These calculated values have been blurred a little, so none is exact

At the approximate r2SCAN level, diffusing Ga interstitials in the +3 charge state in SiC (4H) shows a rate-limiting migration barrier (within the (0 0 1) plane) of 1.46 eV.
At the approximate r2SCAN level, interstitially diffusing N in bcc Ta shows a kinetic barrier to long-range diffusion (in all three dimensions) of 1.54 eV.
At the approximate r2SCAN level, He on interstitial sites, q = 0 in TiO2 (I41/amd) (anatase) shows an activation energy for migration (in all three dimensions) of 0.3 eV.